Calculated results with some random noise added

Within approximate HSE06, Sc on Hf's site next to Sr on Hf's site in HfO2 in Pca21 is found to have a complex binding energy, Sc_Hf(-1) + Sr_Hf(0) → Sc_Hf–Sr_Hf(-1) of 0.81 eV. N at a site normally held by O next to substitutional N on the O site in cubic Sc2O3 was studied in approximate HSE06, where its complex binding energy for total charge -2 equals -0.01 eV. The N_B-H_i pair in h-BN in P63/mmc was studied in approximate HSE06 (remark: the host may rearrange around N_B(-1)), where its binding energy (positive if they attract) (N_B(-1) + H_i(-1) → N_B–H_i(-2)) equals 1.97 eV. Within approximate HSE06, substitutional N on the O site paired with Zn on the In sublattice at nearest-neighbour distance in bixbyite In2O3 is found to have a binding energy with the Fermi level at mid-gap of 2.07 eV. Within approximate HSE06, the O_i defect and the Al-on-La substitution on neighbouring sites in hexagonal La2O3 is found to have a E_B (neutral) of 0.01 eV. Within approximate HSE06, B on C's site next to P on Si's site in 4H-SiC is found to have a complex binding energy for total charge 0 of 1.45 eV. A complex of beryllium replacing a carbon atom and a vacancy on the carbon site in diamond (C) was studied in approximate HSE06, where its complex binding energy, Be_C(0) + v_C(+1) → Be_C–v_C(+1) equals 4.45 eV. A Cu_i interstitial beside a Ga_Al substitution in α-Al2O3 in R-3c was studied in approximate HSE06, where its defect-pair binding energy for Ga_Al(0) + Cu_i(+2) → Ga_Al–Cu_i(+2) equals 0.25 eV. A vacancy of O next to a vacancy of Ti in anatase (TiO2) was studied in approximate HSE06 (remark: the host may rearrange around v_Ti(0)), where its binding energy (Fermi level at mid-gap) equals 1.36 eV. The nearest-neighbour configuration of the Ta_Zr substitutional defect and Ga substituting for Zr in monoclinic ZrO2 was studied in approximate HSE06 (remark: some electrons of Ga_Zr–Ta_Zr(-3) may be the host's own), where its energy released by the reaction Ga_Zr(-1) + Ta_Zr(0) + 2 e⁻ → Ga_Zr–Ta_Zr(-3) equals 0.44 eV. Within approximate HSE06, a nearest-neighbor pair of Li in place of one Al atom and a Ge_Al substitution in wurtzite AlN is found to have an energy released by the reaction Ge_Al(+1) + Li_Al(-1) → Ge_Al–Li_Al(0) of 1.1 eV. Tin in place of one gallium atom beside lithium substituting for gallium in monoclinic Ga2O3 was studied in approximate HSE06, where its neutral complex dissociation energy equals 3.29 eV. The nearest-neighbour pair of the Li-on-Mg substitution and substitutional Al on the Mg site in rock-salt MgO was studied in approximate HSE06, where its binding energy (attraction positive) for Al_Mg(+1) + Li_Mg(-1) → Al_Mg–Li_Mg(0) equals 0.28 eV. Within approximate HSE06, C replacing an O atom next to Zr in place of one Si atom in low quartz (SiO2) (remark: C_O–Zr_Si(+2) may not be converged) is found to have an energy lowering upon pairing, C_O(+2) + Zr_Si(0) → C_O–Zr_Si(+2) of 1.3 eV. A complex of interstitial F and an interstitial F atom at nearest-neighbour separation in hexagonal GaN was studied in approximate HSE06 (remark: the host may rearrange around F_i–F_i(+1); F_i can rearrange into a lower defect), where its energy gain upon F_i(0) + F_i(+1) → F_i–F_i(+1) equals 3.79 eV. Within approximate HSE06, a complex of a H atom at an interstitial site and a H interstitial in cuprite (Cu2O) is found to have an energy lowering upon pairing, H_i(0) + H_i(0) → H_i–H_i(0) of 0.89 eV. Within approximate HSE06, a complex of the Si_Ga substitutional defect and a single Ga vacancy at nearest-neighbour separation in InGaZnO4 in P2/m (an ordered alloy) (remark: Si_Ga–v_Ga can rearrange into a lower defect; the host may rearrange around v_Ga(0); v_Ga can rearrange into a lower defect) is found to have a binding energy of the neutral pair of 2.63 eV. In on Si's site next to interstitial Cu in silicon was studied in approximate HSE06, where its complex binding energy, In_Si(-1) + Cu_i(+1) → In_Si–Cu_i(0) equals 0.21 eV. Within approximate HSE06, one As atom in place of a host Ge atom paired with As on the Ge sublattice at nearest-neighbour distance in rutile GeO2 in P42/mnm is found to have a binding energy of the complex formed via As_Ge(-1) + As_Ge(+1) → As_Ge–As_Ge(0) of 0.8 eV. A complex of one Zn atom in place of a host Ga atom and a single Te atom replacing As at nearest-neighbour separation in zinc-blende GaAs in F-43m was studied in approximate HSE06, where its E_B (neutral) equals 2.33 eV. P on Ge's site next to a vacancy of Ge in germanium was studied in approximate HSE06, where its fixed-charge binding energy (q = -2) equals 1.19 eV. Interstitial H next to interstitial H in B3 AlAs was studied in approximate HSE06, where its binding energy at E_F = the conduction band's bottom equals -0.47 eV. Within approximate HSE06, the Mg-on-Hf substitution in the first coordination shell of one Ga atom in place of a host Hf atom in HfZrO4 in Pc (an ordered alloy) (remark: the host may rearrange around Ga_Hf–Mg_Hf(+1); the host may rearrange around Mg_Hf(+1); a lower state of Mg_Hf(+1) may be missing) is found to have a binding energy of the complex formed via Ga_Hf(0) + Mg_Hf(+1) → Ga_Hf–Mg_Hf(+1) of 1.19 eV. Within approximate HSE06, the Mg-on-In substitution next to Se substituting for P in cubic InP in F-43m is found to have a binding energy (positive if they attract) (Mg_In(-1) + Se_P(+1) → Mg_In–Se_P(0)) of 0.44 eV.